ML estimates

ML-r2SCAN run on PdCu3 on BAs (001) finished: interface energy per unit area = 0.82 J/m^2
ML-r2SCAN run on Tl on CdZnTe2 (001) finished: interface energy per unit area = 0.15 J/m^2
ML-r2SCAN run on Pt3Sn on Si (111), with Ge segregated at the interface finished: interface energy per unit area = -0.89 J/m^2
ML-r2SCAN run on Nb3Sb on ZnTe (001) finished: interface energy per unit area = 1.00 J/m^2
ML-r2SCAN run on ZrGe2 on c-BN (001) finished: interface energy per unit area = 2.68 J/m^2
ML-r2SCAN run on MoIr3 on AlSb (110) finished: interface energy per unit area = 0.72 J/m^2
ML-r2SCAN run on HfNi2Ga on F-terminated diamond(001) finished: interface energy per unit area = -2.49 J/m^2
ML-r2SCAN run on W2B on AlP (001) finished: interface energy per unit area = 1.99 J/m^2
ML-r2SCAN run on VNi3 on Si (100), with Sr segregated at the interface finished: interface energy per unit area = 0.04 J/m^2
ML-r2SCAN run on Pd5In3 on Si (100), with H segregated at the interface finished: interface energy per unit area = 0.48 J/m^2
ML-r2SCAN run on Hf2Au on 4H-SiC (0001) finished: interface energy per unit area = 1.42 J/m^2
ML-r2SCAN run on HfGa3 on InAlP2 (110) finished: interface energy per unit area = 0.86 J/m^2
ML-r2SCAN run on ScAu on In2AsP (001) finished: interface energy per unit area = -0.26 J/m^2
ML-r2SCAN run on TiIr3 on ZnO (0001) finished: interface energy per unit area = 0.00 J/m^2
ML-r2SCAN run on MoIr on Ga2AsP (001) finished: interface energy per unit area = 1.17 J/m^2
ML-r2SCAN run on PdCoO2 on CdTe(110) finished: interface energy per unit area = -1.05 J/m^2